Estimated by a model fitted to DFT

Formula & Functional & Remark & Result \\
\hline
SrNb$_4$O$_6$(001)/MgO(100) interface & surrogate r²SCAN+rVV10 & this method failed a lab check: work of separation & work of separation (WoS) 1.8 J/m^2 \\
Ni(100)/RbDyS$_2$(10$\bar{1}$1) interface & surrogate r²SCAN+rVV10 & this method failed a lab check: work of separation & work of separation (WoS) 1.4 J/m^2 \\
Ga(111)/LiPd(0001) interface & surrogate r²SCAN+rVV10 & - & work of separation (WoS) 2.6 J/m^2 \\
MgPd(111)/NbGe$_2$(0001) interface & surrogate r²SCAN+rVV10 & - & work of separation (WoS) 2.9 J/m^2 \\
MgPd(110)/LaMg$_3$(110) interface & surrogate r²SCAN+rVV10 & - & work of separation (WoS) 2.1 J/m^2 \\
TmAu(110)/cubic C(100) interface & surrogate r²SCAN+rVV10 & this method failed a lab check: work of separation & work of separation (WoS) 2.9 J/m^2 \\
I4/m Nb5Se4(100) on Pm-3m Ni3Si(110) & surrogate r²SCAN+rVV10 & - & work of separation (WoS) 2.3 J/m^2 \\
Na(100)/AlInAs$_2$(001) [zincblende (100)] interface & surrogate r²SCAN+rVV10 & this method failed a lab check: work of separation & work of separation (WoS) 1.1 J/m^2 \\
La(001)–Zr-ended Zr$_2$SnC(0001) interface & surrogate r²SCAN+rVV10 & this method has passed no lab check, and failed one on pairs that react & interfacial cleavage energy 2.3 J/m^2 \\
Cu$_3$Au(110)/Tm$_2$O$_2$S(0001) interface & surrogate r²SCAN+rVV10 & this method failed a lab check: work of separation & work of separation (WoS) 1.3 J/m^2 \\
Hf(10$\bar{1}$0)/CuBSe$_2$(110) interface & surrogate r²SCAN+rVV10 & this method failed a lab check: work of separation & work of separation (WoS) 2.4 J/m^2 \\
I4/mmm VNi3(001) on Fm-3m BaS(100) & surrogate r²SCAN+rVV10 & this method failed a lab check: work of separation & work of separation (WoS) 1.2 J/m^2 \\
Lu(10$\bar{1}$0)/NaMgF$_3$(010) interface & surrogate r²SCAN+rVV10 & this method failed a lab check: work of separation & work of separation (WoS) 1 J/m^2 \\
I4/mcm V5Si3(100) on R32 Ni3Se2(01-12) & surrogate r²SCAN+rVV10 & - & work of separation (WoS) 3.1 J/m^2 \\
InI(010)/rhombohedral Ga$_2$O$_3$(10$\bar{1}$1) interface & surrogate r²SCAN+rVV10 & - & work of separation (WoS) 0.7 J/m^2 \\
GaP(110)/LaCuOS(001) interface & surrogate r²SCAN+rVV10 & - & work of separation (WoS) 1 J/m^2 \\